{"compound": "Mg8RuTm2", "space_group": "C2/m", "method": "ML-DFT-r2SCAN", "ε2 at 633 nm": 18.8}
{"compound": "Sc8As3NSi3", "space_group": "R-3m", "method": "ML-DFT-r2SCAN", "ε2 at 633 nm": 14.4}